{"compound": "Ag2CdGeSe3S", "space_group": "Cm", "method": "ML-r2SCAN meta-GGA", "binding energy of the electron polaron [meV]": 5}
{"compound": "tetragonal Hf₄In₅Fe₅Ni", "space_group": "#139", "method": "ML-r2SCAN meta-GGA", "mean atomic volume [A^3/atom]": 17.2}
{"compound": "monoclinic FeSbO₃", "space_group": "#14", "method": "ML-r²SCAN+U shifted to the HSE06 gap", "ideal solar cell efficiency for a 0.5 μm thick absorber with direct absorption only [%]": 6.6}
{"compound": "rhombohedral Y₂Zr₃Cr₂Pd", "space_group": "#160", "method": "ML-r2SCAN meta-GGA", "smallest principal value of unscreened ħω_p [eV]": 1.69}
{"compound": "monoclinic Si₅Ge₅H₁₆Br₈O₈", "space_group": "#15", "method": "ML-r²SCAN+rVV10", "effective hole mass along the crystallographic c axis [m_e]": 3.8}
{"compound": "Ba8CuAu2", "space_group": "C2/m", "method": "ML-r2SCAN meta-GGA", "ρ [g/cm³]": 4.67}
{"compound": "tetragonal vanadium(IV) sulfate", "space_group": "#82", "method": "ML-r²SCAN+U shifted to the HSE06 gap", "Abbe number": 13.2}
{"compound": "rhombohedral LuIn(AlO₃)₂", "space_group": "#148", "method": "ML-r²SCAN shifted to the HSE06 gap", "coefficient of direct absorption for 589 nm light [per μm]": 0.0}
{"compound": "hexagonal Nb₆CoTi₂", "space_group": "#189", "method": "ML-r2SCAN meta-GGA", "Im ε_inter at ħω = 5 eV": 13.8}
{"compound": "monoclinic La₂MnTiO₆", "space_group": "#14", "system": "at T = 300 K", "method": "ML-r²SCAN+U", "100 × κ_C/(κ_P + κ_C)": 14.7}
{"compound": "orthorhombic YIn", "space_group": "#65", "method": "ML-r2SCAN meta-GGA", "Im ε_inter at ħω = 5 eV": 7.22}
{"compound": "La4Mg3Ga3Ag3Pt8", "space_group": "F-43m", "method": "ML-r2SCAN meta-GGA", "volume-normalized absorption cross section of a small nanosphere in water (400–700 nm) [μm²/μm³]": 19.9}